A fitted model's guesses

With ML-r2SCAN+U, we obtain for NiCO3 (space group R-3c) an elastic stiffness C33 of 188 GPa.

With ML-r²SCAN, we obtain for orthorhombic Pt5In3 (space group Cmmm) an elastic stiffness C33 of 246 GPa.

Calculations on tetragonal Sc2Ti4MnFe8Si3 (space group P-4m2) with ML-r²SCAN yield an elastic stiffness C33 of 256 GPa.

With ML-r²SCAN, we obtain for trigonal VNiMo2W2 (space group P-31m) an elastic stiffness C33 of 429 GPa.

Calculations on tetragonal YPd9In2 (space group I-4) with ML-r²SCAN yield an elastic stiffness C33 of 189 GPa.

Calculations on tetragonal Y2HfO5 (space group P-42m) with ML-r²SCAN yield an elastic stiffness C33 of 218 GPa.

Calculations on orthorhombic Tm2Hf2SiC (space group Immm) with ML-r²SCAN yield an elastic stiffness C33 of 176 GPa.

Calculations on Sc3Cu2(ON)2N (space group I4/mmm) with ML-r²SCAN yield an elastic stiffness C33 of 284 GPa.

With ML-r²SCAN, we obtain for monoclinic NaBO2 (space group P21/c) an elastic stiffness C33 of 85 GPa.

With ML-r²SCAN, we obtain for tetragonal Nb5Ga2Al (space group I4/mcm) an elastic stiffness C33 of 273 GPa.

Calculations on tetragonal Hf5RhSc4 (space group P4/mmm) with ML-r²SCAN yield an elastic stiffness C33 of 121 GPa.

Calculations on Sr3CaSb2S (space group Immm) with ML-r2SCAN+rVV10 yield an elastic stiffness C33 of 89 GPa.